Approximate values from a learned model for known or invented materials (not simulated directly):

When SmCu2ScO2Se2 [P4mm] is calculated with ML-r²SCAN (remark: 4f levels left out), the estimated least direct gap is 1.46 eV.

We ran ML-r²SCAN on Zr₂CuIn₃ [P6₃/mmc, #194] and found that its density is 8.04 g/cm³.